- tetragonal Gd2 O5 Zn2 in I-4m2, No. 119: ML-DFT (r2SCAN) total (electronic + ionic) dielectric constant 19.1
- InFe(BO3)2 in R-3: ML-r2SCAN+U and HSE06 total (electronic + ionic) dielectric constant 11.1
- rhombohedral Cr1 Mn1 O8 Rb3 in R3m, No. 160: ML-DFT (r2SCAN) total (electronic + ionic) dielectric constant 6.8
- monoclinic Ca2 O6 Sr1 W1 in P21/c, No. 14: ML-r2SCANh total (electronic + ionic) dielectric constant 23.8
- hexagonal Ca6 Lu1 N5 in P63/mcm, No. 193: ML-DFT (r2SCAN) total (electronic + ionic) dielectric constant 18.7
- chalcopyrite MgSiSb2: ML-r2SCAN+rVV10 and HSE06 total (electronic + ionic) dielectric constant 11.8
- K2Zn5As4 in Cmcm: ML-DFT (r2SCAN) total (electronic + ionic) dielectric constant 22.9
- monoclinic As1 Nd1 O3 in P21/m, No. 11: ML-r2SCANh total (electronic + ionic) dielectric constant 17.5
- monoclinic Cs1 Cu1 Pb1 S2 in P2/c, No. 13: ML-PBEsol+U total (electronic + ionic) dielectric constant 21.5
- triclinic As1 In4 S8 Sr2 U1 in P1, No. 1: ML-r2SCAN, with PBEsol+U's ε∞ total (electronic + ionic) dielectric constant 20.7
- tetragonal O6 Pt1 Sc1 V1 in P42nm, No. 102: ML-DFT (r2SCAN) total (electronic + ionic) dielectric constant 44.9
- TlSAt in Pmmn: ML-r2SCAN and r2SCAN+rVV10 total (electronic + ionic) dielectric constant 20.8
- monoclinic ordered Hg0.5Zn0.5O in C2/m, No. 12: ML-DFT (r2SCAN) total (electronic + ionic) dielectric constant 9.6
- triclinic B8 Ba3 Mg1 O16 in P-1, No. 2: ML-DFT (r2SCAN) total (electronic + ionic) dielectric constant 7.3
- hexagonal Ga2 Ge3 O9 in P63/m, No. 176: ML-DFT (r2SCAN) total (electronic + ionic) dielectric constant 7.4
- tetragonal Hf1 Mn4 O12 Te1 in I4/m, No. 87: ML-DFT (PBEsol) total (electronic + ionic) dielectric constant 20.8
- triclinic Ag1 F1 Ni1 O4 S1 in P-1, No. 2: ML-r2SCAN+U and HSE06 total (electronic + ionic) dielectric constant 7.6
- hexagonal Fe1 O2 Sr1 in P63/mmc, No. 194: ML-r2SCAN+U and HSE06 total (electronic + ionic) dielectric constant 14.4
- rhombohedral Ge3 La4 S12 in R3c, No. 161: ML-HSE06+D3 total (electronic + ionic) dielectric constant 17.8
- cubic Ca7 Mg1 Se8 in F-43m, No. 216: ML-r2SCAN+rVV10 total (electronic + ionic) dielectric constant 7.0
- orthorhombic As6 Cs1 K3 Rb2 Zn6 in Ama2, No. 40: ML-DFT (r2SCAN) total (electronic + ionic) dielectric constant 14.3
- tetragonal Au1 In3 Mg2 Pt2 Zr3 in I-4m2, No. 119: ML-HSEsol total (electronic + ionic) dielectric constant 25.0
- triclinic Ga1 In1 S3 Te1 Zn1 in P1, No. 1: ML-r2SCAN and r2SCAN+rVV10 total (electronic + ionic) dielectric constant 9.7
- triclinic O6 Os1 Rb1 Sc2 in P-1, No. 2: ML-PBEsol+U total (electronic + ionic) dielectric constant 14.1
- orthorhombic Be1 Hg2 Te3 in Cmc21, No. 36: ML-r2SCANh total (electronic + ionic) dielectric constant 15.0
- triclinic Mg1 Ni1 O4 Ti1 in P1, No. 1: ML-DFT (r2SCAN) total (electronic + ionic) dielectric constant 15.8
- NaCd4P3 in R-3m: ML-DFT (r2SCAN) total (electronic + ionic) dielectric constant 36.3
- tetragonal Ca2 O10 Ru1 Si3 in P-421m, No. 113: ML-hybrid DFT (HSE06) total (electronic + ionic) dielectric constant 9.4
- triclinic Ag1 As1 Ca4 Fe1 O8 in P-1, No. 2: ML-DFT (r2SCAN) total (electronic + ionic) dielectric constant 15.4
- Al3Ga4Fe9O24 in Cm: ML-r2SCAN+U and HSE06 total (electronic + ionic) dielectric constant 13.6
- tetragonal ordered Mg0.5Zn0.5SiP2 in I-4, No. 82: ML-r2SCANh total (electronic + ionic) dielectric constant 10.3
- rhombohedral Pm1 Rb1 S2 in R-3m, No. 166: ML-r2SCAN and r2SCAN+rVV10 total (electronic + ionic) dielectric constant 11.5